Values estimated by a neural network for possibly hypothetical materials (not calculations)

ML-r2SCAN run on amorphous 82GeO2–15SiO2–3HfO2 (mol%) (remark: a learned potential made the glass) finished: total dielectric constant (electronic + ionic) = 5.53
ML-HSE06 run on MgSnP2 [I-42d], (0 0 1) slab, from the bulk band edges finished: IP = 5.91 eV
ML-r2SCAN run on Ca7PtC15 [Cmmm] finished: room-temperature resistivity = 41.9 μΩ·cm
ML-PBEsol run on HfCoAl4 [Pmma], (0 0 1) slab finished: workfunction = 4.05 eV
ML-r²SCAN+rVV10 with HSE06 band edges run on orthorhombic YCuS2(100) on a cubic ZrO2(111) substrate finished: valence band offset ΔEv (positive if lower in ZrO2) = 2.48 eV
ML-r²SCANh run on Na3GeTe3 [P2_1/c] (remark: without LO-TO splitting) finished: highest phonon wavenumber at q = 0 (without LO–TO splitting) = 273 1/cm
ML-r²SCAN with HSE06 band edges run on gallium arsenide (GaAs) [F-43m], interstitial arsenic (remark: further charges may be stable) finished: (+/0) level relative to the valence band maximum = 0.56 eV
ML-r²SCAN with hybrid band edges run on amorphous Zn0.6Zr0.4O0.85N0.37 on 4H-SiC (remark: a learned potential made the glass; this method failed a lab check) finished: conduction band offset (CBO, Zn0.6Zr0.4O0.85N0.37 relative to 4H-SiC) = -0.70 eV
ML-r²SCAN+rVV10 run on PtTl2 [I4/mcm] finished: Drude plasma energy ħΩ_p = 4.92 eV
ML-r²SCAN+rVV10 run on Ba2MgSbN [P2_1/m] (remark: without LO-TO splitting) finished: highest phonon wavenumber at q = 0 (without LO–TO splitting) = 520 1/cm
ML-r²SCAN+rVV10 run on amorphous 33.3Lu2O3–27.4Sc2O3–29.1HfO2–10.3Al2O3 (mol%) (remark: a learned potential made the glass) finished: energy of formation ΔEf = -3.70 eV/atom
ML-r2SCAN run on NbCo4In [F-43m], (1 0 0) slab finished: workfunction = 4.27 eV
ML-r2SCAN run on Rb2RuNOF5 [I4mm] finished: static dielectric constant = 5.61
an ML model of a dielectric-dependent hybrid + SOC run on Sr0.5Pb0.5TiO3/KTa0.75Sb0.25O3 on Sr0.5Pb0.5Ti0.75Ge0.25O3(001) (remark: this method failed a lab check) finished: valence band offset ΔEv (positive if lower in KTa0.75Sb0.25O3) = 1.55 eV
ML-r2SCAN run on NiSi3P3 [Cm] finished: modulus of rigidity = 59 GPa
ML-r2SCAN run on SrIn2N2O9 [Cmc21] finished: predicted VBM–CBM gap = 3.10 eV